Estimated by a model fitted to DFT

[ML-predicted HSE06] SiC (space group F-43m), sulfur migration by the interstitial mechanism, 3C, charge +1: migration barrier = 1.94 eV
[surrogate r2SCAN] Al2O3 (space group C2/m), Sc_i in charge state +3, θ-phase: hopping barrier for long-range diffusion = 1.14 eV
[ML-predicted r2SCAN] SnO (space group P4/nmm), Ti_i^+4, tetragonal: migration barrier = 1.1 eV
[ML-HSE06] HfO2, C(Hf) diffusing via V(Hf), q = -4, polar orthorhombic: migration barrier = 3.06 eV
[surrogate DFT-HSE06] InP, vanadium diffusing interstitially, q = 0: migration barrier = 1.03 eV
[ML-predicted r2SCAN] rutile GeO2, interstitially diffusing H carrying total charge -1: diffusion barrier = 0.8 eV
[ML-predicted r2SCAN] Si2N2O, Zr_i in charge state 0, orthorhombic: migration barrier = 1.03 eV
[ML-predicted r2SCAN] GaSb (space group F-43m), Co(i)^0, zinc-blende: migration barrier = 0.28 eV
[estimated r2SCAN] ZnTe, Cu interstitial in the 0 charge state, zinc-blende: long-range migration barrier = 0.29 eV
[ML-predicted r2SCAN] CaF2, Zr(i), q = +2, fluorite-type: activation energy for migration = 2.19 eV
[ML-r2SCAN] Ge, Cr_Ge with a neighbouring V_Ge in the +3 charge state, diamond-cubic: migration barrier = 1.45 eV
[ML-HSE06] SiGe (space group F-43m), interstitial Cr atoms with charge +2, ordered zinc-blende: rate-limiting migration barrier = 0.8 eV